formula	space group	case	method	remark	formation energy with Fermi level in mid gap [eV]
orthorhombic tantalum oxytrifluoride	Cmcm	Ti incorporated on the Ta sublattice (Ti_Ta), optimal growth conditions for forming the defect	ML-r²SCAN+rVV10 with HSE06 band edges	further charges may be stable	1.06
monoclinic SiSeS	C2/m	Al incorporated on the Si sublattice (Al_Si), optimal growth conditions for forming the defect	ML-r²SCAN+rVV10 with HSE06 band edges	further charges may be stable	0.34